# Predictions of a model fitted to DFT for materials that may not exist (not first-principles results)

With ML-DFT-r2SCAN, we obtain for Ca₁₁LaSb₄ [P4/mmm, No. 123] a reflectance (λ = 650 nm) of 32 %.
Calculations on MgAg2Au2 [C2/m] with ML-DFT-r2SCAN yield a reflectance (λ = 650 nm) of 88 %.
With ML-DFT-r2SCAN, we obtain for BaSrIn3Ga3Cu2 [P4/nmm] a reflectance (λ = 650 nm) of 62 %.
Calculations on TiAgAu₄Zn₂ [R-3m, No. 166] with ML-DFT-r2SCAN yield a reflectance (λ = 650 nm) of 61 %.
Calculations on Ba₄Al₃Si₅ [P-6m2, No. 187] with ML-DFT-r2SCAN yield a reflectance (λ = 650 nm) of 34 %.
With ML-DFT-r2SCAN, we obtain for Sr3IrIn [Pmmn] a reflectance (λ = 650 nm) of 47 %.
With ML-DFT-r2SCAN, we obtain for La₈Co₄Ag [C2/m, No. 12] a reflectance (λ = 650 nm) of 57 %.
Calculations on BaAu₄Sn [F-43m, No. 216] with ML-DFT-r2SCAN yield a reflectance (λ = 650 nm) of 62 %.
With ML-DFT-r2SCAN, we obtain for V₂Mo₆Pt [C2/m, No. 12] a reflectance (λ = 650 nm) of 65 %.
Calculations on WAgPtGa [Imm2, No. 44] with ML-DFT-r2SCAN yield a reflectance (λ = 650 nm) of 54 %.
Calculations on SrV₄Al₈ [I4/mmm, No. 139] with ML-DFT-r2SCAN yield a reflectance (λ = 650 nm) of 51 %.
Calculations on YPdAl3 [Pnma] with ML-DFT-r2SCAN yield a reflectance (λ = 650 nm) of 52 %.
With ML-DFT-r2SCAN, we obtain for Tm₄AsTe₃ [Cmmm, No. 65] a reflectance (λ = 650 nm) of 27 %.
Calculations on Zr₄Al₂FePd₄Au₆ [I4/mmm, No. 139] with ML-DFT-r2SCAN yield a reflectance (λ = 650 nm) of 49 %.
With ML-DFT-r2SCAN, we obtain for HfNi₂Si₂ [I4/mmm, No. 139] a reflectance (λ = 650 nm) of 47 %.
Calculations on BaAu11Al [C2/m] with ML-DFT-r2SCAN yield a reflectance (λ = 650 nm) of 70 %.